{"compound": "Co3Ge12Pt14Rh3", "space_group": "Pm", "method": "ML-r2SCAN", "imaginary part of the dielectric constant due to interband transitions at 1.5 eV": 26.9}
{"compound": "Au5 Bi1 Cu3 Pd9 Sr2", "space_group": "Pm", "method": "ML-r2SCAN", "imaginary part of the dielectric constant due to interband transitions at 1.5 eV": 24.0}
{"compound": "MnNi2", "space_group": "I4/mmm", "method": "ML-r2SCAN", "imaginary part of the dielectric constant due to interband transitions at 1.5 eV": 24.8}
{"compound": "Ge4 Sc1 Ta3", "space_group": "Pm", "method": "ML-r2SCAN", "imaginary part of the dielectric constant due to interband transitions at 1.5 eV": 25.2}
{"compound": "Ba1 Ga1 Ge1 Pt2", "space_group": "P4/nmm", "method": "ML-r2SCAN", "imaginary part of the dielectric constant due to interband transitions at 1.5 eV": 19.2}
{"compound": "Be2Ta3Nb", "space_group": "P63/mmc", "method": "ML-r2SCAN", "imaginary part of the dielectric constant due to interband transitions at 1.5 eV": 31.7}
{"compound": "Au6 Mg1 Pd2", "space_group": "P-1", "method": "ML-r2SCAN", "imaginary part of the dielectric constant due to interband transitions at 1.5 eV": 11.4}
{"compound": "Cr4 Cu2 Dy1 P4", "space_group": "Cmc21", "method": "ML-r2SCAN", "imaginary part of the dielectric constant due to interband transitions at 1.5 eV": 22.1}
{"compound": "HfRh2Ni", "space_group": "I4/m", "method": "ML-r2SCAN", "imaginary part of the dielectric constant due to interband transitions at 1.5 eV": 30.3}
{"compound": "CaSnBi", "space_group": "Cm", "method": "ML-r2SCAN+rVV10", "imaginary part of the dielectric constant due to interband transitions at 1.5 eV": 28.4}
{"compound": "Li1 O6 Ru1 Sr2", "space_group": "P21/c", "method": "ML-r2SCAN", "imaginary part of the dielectric constant due to interband transitions at 1.5 eV": 5.21}
{"compound": "Ca1 Pd7 S16 Ti8", "space_group": "P-6m2", "method": "ML-r2SCAN+rVV10", "imaginary part of the dielectric constant due to interband transitions at 1.5 eV": 13.8}
{"compound": "Ca3 Cu3 Rh1 Zn4 Zr5", "space_group": "P31m", "method": "ML-r2SCAN", "imaginary part of the dielectric constant due to interband transitions at 1.5 eV": 23.2}
{"compound": "As1 S4 Si3 Y8", "space_group": "R-3m", "method": "ML-r2SCAN+rVV10", "imaginary part of the dielectric constant due to interband transitions at 1.5 eV": 11.6}
{"compound": "Bi1 In1 Rh5", "space_group": "P4/mmm", "method": "ML-r2SCAN", "imaginary part of the dielectric constant due to interband transitions at 1.5 eV": 35.1}
{"compound": "In5 Ni1 Zn6", "space_group": "P-4m2", "method": "ML-r2SCAN", "imaginary part of the dielectric constant due to interband transitions at 1.5 eV": 35.1}